Estimated by a model fitted to DFT

Compound, Symmetry, Case, Functional, Remark, Result
2H-MoS2, -, N substitutional on S adjacent to an Al substitutional on Mo, ML-estimated HSE, shallow levels aren't counted, acceptor level (0/-) above E_v 0.15 eV
bromellite (BeO), -, C interstitial defect adjacent to a B substitutional on Be, estimated HSE, shallow levels aren't counted, transition level (5+/3+) above E_v 1.09 eV
α-Al2O3, R-3c, vanadium interstitial defect adjacent to a H interstitial defect, surrogate HSE, shallow levels aren't counted, acceptor level (0/-) above E_v 7.1 eV
alpha-quartz SiO2, -, native O interstitial adjacent to an As substitutional on O, estimated HSE, shallow levels aren't counted, triple donor level (3+/2+) above E_v 0.69 eV
ferroelectric orthorhombic HfO2, -, Na interstitial defect adjacent to an O antisite on the Hf site, surrogate HSE, shallow levels aren't counted, transition level (4-/5-) above E_v 5.73 eV
HfZrO4, Pc, "Y on Zr's site next to interstitial O, an ordered alloy", ML-estimated HSE, shallow levels aren't counted, double donor level (2+/+) above E_v 0.58 eV
diamond cubic Si, Fd-3m, Au on Si's site next to Nb on Si's site, ML-predicted HSE, shallow levels aren't counted, acceptor level (0/-) above E_v 0.71 eV
gallium arsenide (GaAs), -, Ge substitutional on Ga adjacent to an Ag substitutional on Ga, estimated HSE, shallow levels aren't counted, acceptor level (0/-) above E_v 0.33 eV
bixbyite In2O3, Ia-3, As on In's site next to Be on In's site, surrogate HSE, shallow levels aren't counted, double donor level (2+/+) above E_v 0.66 eV
beta-Si3N4, P63/m, P on Si's site next to interstitial K, ML-predicted HSE, shallow levels aren't counted, transition level (0/2-) above E_v 4.37 eV
wurtzite AlN, P63mc, Li on Al's site next to Mn on Al's site, surrogate HSE, shallow levels aren't counted, donor level (+/0) above E_v 0.75 eV
tetragonal SnO, -, Fe interstitial defect adjacent to a Si substitutional on Sn, ML-HSE, shallow levels aren't counted, double donor level (2+/+) above E_v 0.59 eV
4H-SiC, -, Fe interstitial defect adjacent to a Se substitutional on C, ML-predicted HSE, shallow levels aren't counted, triple donor level (3+/2+) above E_v 0.86 eV
2H-WSe2, P63/mmc, Lu on W's site next to a vacancy of Se, ML-estimated HSE, shallow levels aren't counted, double acceptor level (-/2-) above E_v 0.68 eV
rhombohedral perovskite LaAlO3, -, Mg substitutional on La adjacent to a Ga substitutional on La, ML-predicted HSE, shallow levels aren't counted, double donor level (2+/+) above E_v 0.23 eV
diamond-cubic Ge, Fd-3m, S on Ge's site next to interstitial Ni, estimated HSE, shallow levels aren't counted, double donor level (2+/+) above E_v 0.13 eV
tetragonal GeO2, -, Sc substitutional on Ge adjacent to a Ga substitutional on Ge, estimated HSE, shallow levels aren't counted, donor level (+/0) above E_v 0.1 eV
ZrSiO4, I41/amd, Ga on O's site next to a vacancy of Si, ML-predicted HSE, shallow levels aren't counted, transition level (-/3-) above E_v 4.22 eV
tetragonal SrTiO3, I4/mcm, As on O's site next to Hf on Sr's site, ML-predicted HSE, shallow levels aren't counted, donor level (+/0) above E_v 3.31 eV
cubic diamond (C), -, Be at a substitutional site adjacent to Be at a substitutional site, ML-HSE, shallow levels aren't counted, double acceptor level (-/2-) above E_v 3.22 eV
InGaZnO4, P2/m, "La on In's site next to Si on In's site, an ordered alloy", ML-predicted HSE, shallow levels aren't counted, double donor level (2+/+) above E_v 0.12 eV
gallium nitride (GaN), -, Te substitutional on N adjacent to a Li substitutional on Ga, estimated HSE, shallow levels aren't counted, donor level (+/0) above E_v 1.1 eV
calcium fluoride (CaF2), Fm-3m, P substitutional on F adjacent to an Al substitutional on Ca, ML-predicted HSE, shallow levels aren't counted, donor level (+/0) above E_v 4.51 eV
β-Ga2O3, C2/m, W on Ga's site next to interstitial H, estimated HSE, shallow levels aren't counted, triple donor level (3+/2+) above E_v 2.03 eV